# Learned estimates of DFT results for real and hypothetical materials (not first-principles results)

Br$_{5}$MgSb (C2/c, monoclinic) / ML-r2SCAN+U / effective mass of holes 1.91 m_0
ClF$_{5}$In$_{4}$Sn (R3, rhombohedral) / ML-r2SCAN+rVV10 / effective mass of holes 1.50 m_0
AuBiO$_{2}$ (P3$_{2}$21, trigonal) / ML-r2SCAN / effective mass of holes 1.55 m_0
Ca$_{4}$Ge$_{5}$O$_{24}$Sr$_{4}$Ti$_{3}$ (P$\bar{1}$, triclinic) / ML-r2SCAN / effective mass of holes 4.3 m_0
BaPr2ZnS5 (I4/mcm) / ML-r2SCAN / effective mass of holes 0.81 m_0
SnNb2O6 (C2/c) / ML-r2SCAN / effective mass of holes 1.37 m_0
Bi$_{2}$FeK$_{3}$O$_{6}$ (P$\bar{3}$m1, trigonal) / ML-r2SCAN+U / effective mass of holes 3.3 m_0
AlCoS$_{7}$Y$_{3}$ (P6$_{3}$, hexagonal) / an ML model of a calculation of effective masses (r2SCAN on HSE06's structure, without spin-orbit coupling) / ⟨m$_{h}$*⟩ 3.6 m_0
ordered Al$_{0.5}$In$_{0.125}$Ga$_{0.375}$AgS$_{2}$ (Cc, monoclinic) / ML-r2SCAN / effective mass of holes 2.07 m_0
Rb$_{3}$S$_{6}$ScY$_{2}$ (Pc, monoclinic) / ML-r2SCAN+rVV10 / effective mass of holes 0.96 m_0
Cl$_{9}$Cs$_{2}$RbSb$_{2}$ (P$\bar{3}$m1, trigonal) / ML-r2SCAN+rVV10 / effective mass of holes 0.88 m_0
Ag$_{2}$O$_{12}$TiW$_{3}$ (R$\bar{3}$m, rhombohedral) / ML-r2SCAN / effective mass of holes 3.6 m_0
CaF$_{6}$Ti (R$\bar{3}$, rhombohedral) / ML-r2SCAN / effective mass of holes 14.4 m_0
C$_{5}$H$_{12}$N$_{2}$O$_{3}$ (P2/c, monoclinic) / ML-r2SCAN+rVV10 / effective mass of holes 7.9 m_0
AgInSeTe (I2$_{1}$2$_{1}$2$_{1}$, orthorhombic) / ML-r2SCAN+rVV10 / effective mass of holes 0.55 m_0
Na2VNbO6 (P-1) / ML-r2SCAN / effective mass of holes 7.4 m_0